1. BiScSrO6 (P-31c): ML-DFT-r2SCAN Ranganathan–Ostoja-Starzewski anisotropy index 0.83
2. Pt4Rh4Pd (I4/mmm): ML-DFT-r2SCAN Ranganathan–Ostoja-Starzewski anisotropy index 0.32